Properties predicted by machine learning for known or invented materials (not calculations).

Calculations on tetragonal Ac$_3$Si$_6$N$_{11}$ (P4bm) with ML-r2SCAN yield a largest longitudinal d of 5.1 pC/N.
With ML-r2SCAN, we obtain for tetragonal AgGa$_3$As$_2$Se$_2$ (P-4m2) a largest longitudinal d of 1.0 pC/N.
With ML-r2SCAN and HSE06, we obtain for hexagonal Ce$_3$MnGaS$_7$ (P6$_3$) a largest longitudinal d of 32.2 pC/N.
Calculations on rhombohedral CaTi(SO$_4$)$_3$ (R3c) with ML-r2SCAN yield a largest longitudinal d of 3.0 pC/N.